Estimated by a model fitted to DFT

crystal & space group & case & theory & remark & result \\
\hline
α-Al2O3 & - & F interstitial with La at a site normally held by Al as its nearest neighbour & ML-predicted HSE06 & - & charge-neutral pair binding energy 0.81 eV \\
tetragonal SrTiO3 & I4/mcm & Ge on Sr's site next to Zn on Sr's site & ML-estimated HSE06 & - & binding energy (positive if they attract) (Ge_Sr(0) + Zn_Sr(-2) → Ge_Sr–Zn_Sr(-2)) 0.26 eV \\
SiC & P63mc & O migration by the vacancy mechanism, 4H, on Si's site, paired with a vacancy of Si, charge -2 & ML-r2SCAN & - & activation energy for migration 6.42 eV \\
wurtzite GaN & P63mc & first-neighbour pair formed by Cd substituting for Ga and Sr at a site normally held by Ga & estimated HSE06 & - & stabilization energy of the pair in Cd_Ga(0) + Sr_Ga(0) → Cd_Ga–Sr_Ga(0) 0.43 eV \\
anatase TiO2 & - & nearest-neighbor pair of substitutional Lu on the Ti sublattice and Ca in place of one Ti atom & estimated HSE06 & shallow levels aren't counted & +1/0 transition level relative to the CBM (downward) 2.75 eV \\
SiGe, ordered as zinc blende (the real alloy is random) & - & nearest-neighbor pair of tin in place of one silicon atom and phosphorus in place of one germanium atom & estimated HSE06 & - & equilibrium binding energy at mid-gap 0.19 eV \\
wurtzite AlN & - & Ba_Al-V_N complex & surrogate HSE06 & - & binding energy of the pair in charge state -1 2.2 eV \\
ferroelectric orthorhombic HfO2 & - & complex of the Zr_Hf substitutional defect and W occupying one Hf site at nearest-neighbour separation & surrogate HSE06 & shallow levels aren't counted & thermodynamic charge transition level (-1/-3) from the valence band 5.11 eV \\
α-quartz SiO2 & - & O vacancy in the first coordination shell of P at a site normally held by O & surrogate HSE06 & - & binding energy (attraction positive) for P_O(-1) + v_O(0) → P_O–v_O(-1) 0.83 eV \\
β-Ga$_2$O$_3$ & C2/m, #12 & defect pair of a P-for-Ga substitution and a vanadium interstitial defect & estimated HSE06 & shallow levels aren't counted & donor level (1+/0) below E$_c$ 0.25 eV \\
zinc-blende AlAs & - & La_Al bound to a nearest-neighbour Al vacancy, q = -3 & ML-estimated r2SCAN & - & migration barrier 2.32 eV \\
WS2 & P63/mmc & interstitial gallium diffusion, bulk 2H, charge +3 & ML-estimated r2SCAN & - & kinetic barrier to long-range diffusion 1.04 eV \\
HfSiO4 & I41/amd & C_int in charge state +2, zircon-type & estimated r2SCAN & - & migration barrier 1.99 eV \\
cubic Sc2O3 & - & As on Sc's site next to interstitial Be & ML-HSE06 & - & binding energy (positive if they attract) (Fermi level at mid-gap) 0.8 eV \\
rutile SnO2 & - & Ge at a site normally held by Sn next to Nb occupying one Sn site & ML-predicted HSE06 & - & fixed-charge binding energy (q = +1) 0.08 eV \\
SnO & P4/nmm & Ti_i carrying total charge +2, tetragonal & ML-predicted HSE06 & - & long-range migration barrier 1.02 eV \\
monoclinic ZrO2 & P21/c & S_O-Sc_Zr pair & surrogate HSE06 & - & binding energy (positive if they attract) (S_O(+4) + Sc_Zr(-1) → S_O–Sc_Zr(+3)) 1.46 eV \\
rhombohedral LaAlO3 & - & nearest-neighbour configuration of one Cr atom in an interstitial position and Na at a site normally held by Al & ML-estimated HSE06 & - & defect-pair binding energy for Na_Al(-2) + Cr_i(0) → Na_Al–Cr_i(-2) 0.44 eV \\
diamond (C) & - & substitutional O adjacent to vanadium in an interstitial position & ML-HSE06 & shallow levels aren't counted & (-/0) CTL below the CBM 1.44 eV \\
TaN & P-6m2 & Ag hopping via vacancies, WC-type, on N's site, paired with a vacancy of N & ML-r2SCAN & - & energy barrier for diffusion (excluding formation) 4.91 eV \\
β-Si3N4 & - & complex of a P_Si substitution and Se on the N site & ML-HSE06 & - & energy released by the reaction P_Si(-1) + Se_N(+1) → P_Si–Se_N(0) 2.08 eV \\
silicon & - & As in place of one Si atom beside Ag on the Si site & estimated HSE06 & - & stabilization energy of the pair in Ag_Si(-1) + As_Si(+1) → Ag_Si–As_Si(0) 1.06 eV \\
ZB gallium monoarsenide & - & complex of a substitutional silicon impurity at the arsenic site and a vanadium interstitial & estimated HSE06 & - & E$_b$ (energy cost of separating the pair) for Si$_{As}$′ + vanadium$_{i}^{•}$ -> (Si$_{As}$–vanadium$_{i}$)$^{×}$ 0.58 eV \\
B4 ZnO & - & complex of Be substituting for Zn and a H atom at an interstitial site & ML-estimated HSE06 & - & binding energy of the pair in charge state +1 0.42 eV \\